melt-quenched amorphous (ZrO2)0.62(TiO2)0.19(PbO)0.19 / ML-r²SCAN (remark: a learned potential made the glass) / ε_s: 24.2
melt-quenched amorphous Si55H37C8 (ρ = 2.097 g/cm³) / ML-r²SCAN (remark: a learned potential made the glass) / ε_s: 12.5
melt-quenched amorphous (GeO2)0.51(CaO)0.49 / ML-r²SCAN (remark: a learned potential made the glass) / ε_s: 10.6
melt-quenched amorphous (HfO2)0.743(TiO2)0.164(La2O3)0.066(Y2O3)0.027 / ML-r²SCAN (remark: a learned potential made the glass) / ε_s: 21.0
melt-quenched amorphous Si19As21Se29S31 (at.%) / ML-r²SCAN (remark: a learned potential made the glass) / ε_s: 6.75
melt-quenched amorphous (ZrO2)0.66(TeO2)0.2(MgO)0.14 / ML-r²SCAN (remark: a learned potential made the glass) / ε_s: 20.3
amorphous S43Ba14Te43 / ML-r²SCAN (remark: a learned potential made the glass) / ε_s: 22.2
melt-quenched amorphous B0.32Sr0.31Y0.26Zr0.11O0.984N0.277 / ML-r²SCAN (remark: a learned potential made the glass) / ε_s: 13.7
melt-quenched amorphous (Nb2O5)0.493(WO3)0.358(SiO2)0.149 / ML-r²SCAN (remark: a learned potential made the glass) / ε_s: 15.7
amorphous Ga65Si35 oxide / ML-r²SCAN (remark: a learned potential made the glass) / ε_s: 8.0
amorphous Sn32As5Se63 / ML-r²SCAN (remark: a learned potential made the glass) / ε_s: 20.9
amorphous Hf94B6 oxynitride with 65% N / ML-r²SCAN (remark: a learned potential made the glass) / ε_s: 25.3